A fitted model's guesses for real and hypothetical materials (not calculations).

Task: estimate the ML-HSE06 result for the (100) surface of LaOF [Pnma, no. 62] (from the bulk band edges).
Answer: ionisation energy 6.6 eV

Q: What does ML-r2SCAN+U give for the (11-1) surface of MnCl2·2H2O [C2/m, no. 12] (from the bulk band edges)?
A: The ionisation energy is 6.9 eV.